Estimated by a model fitted to DFT

{"formula": "LuRh₂(111)/vanadium aluminum carbide (0001) interface", "xc": "ML-estimated r2SCAN+rVV10", "interface separation energy [J/m²]": 5.15}
{"formula": "hafnium silicate (101)/silver gallium sulfide (110) interface", "xc": "ML-estimated r2SCAN+rVV10", "interface separation energy [J/m²]": 0.88}
{"formula": "Co₂FeGa(100)/lead fluoride (110) interface", "xc": "ML-estimated r2SCAN+rVV10", "remark": "this method failed a lab check: work of separation", "interface separation energy [J/m²]": 0.96}
{"formula": "silver(111)/Sr₂SnS₄(010) interface", "xc": "ML-estimated r2SCAN+rVV10", "remark": "this method failed a lab check: work of separation", "interface separation energy [J/m²]": 0.61}
{"formula": "cobalt monogermanide (110)/zirconium carbide (100) interface", "xc": "ML-estimated r2SCAN+rVV10", "interface separation energy [J/m²]": 2.55}
{"formula": "NbPd₃(001)/Cu₂CdSnTe₄(001) interface", "xc": "ML-estimated r2SCAN+rVV10", "remark": "this method failed a lab check: work of separation", "interface separation energy [J/m²]": 2.4}
{"formula": "Zr₂InN(0001)/copper cadmium tin sulfide (001) interface", "xc": "ML-estimated r2SCAN+rVV10", "remark": "this method failed a lab check: work of separation", "interface separation energy [J/m²]": 3.37}
{"formula": "P63/m Nb3S4(11-20) on Pmmn Cu3Al(001)", "xc": "ML-estimated r2SCAN+rVV10", "interface separation energy [J/m²]": 1.08}
{"formula": "yttrium hexaboride (110)/copper(110) interface", "xc": "ML-estimated r2SCAN+rVV10", "interface separation energy [J/m²]": 2.71}
{"formula": "rhodium(100)/pentaniobium trisilicide (100) interface", "xc": "ML-estimated r2SCAN+rVV10", "interface separation energy [J/m²]": 5.34}
{"formula": "cubic tantalum nitride (100)/Ta₂GaC(0001) interface", "xc": "ML-estimated r2SCAN+rVV10", "interface separation energy [J/m²]": 4.04}
{"formula": "PaIr₃(110)/Ba₃P₄(010) interface", "xc": "ML-estimated r2SCAN+rVV10", "remark": "this method failed a lab check: work of separation", "interface separation energy [J/m²]": 3.21}